A fitted model's guesses for real and hypothetical materials (not first-principles results).

We ran ML-PBEsol on Al15 Ti2 Y2 [R$\bar{3}$m, rhombohedral] and found that its density is 3.46 g/cm³.
We ran ML-r²SCAN on ordered Al$_{0.5}$Ga$_{0.5}$Si$_5$ [R3, rhombohedral] and found that its density is 2.56 g/cm³.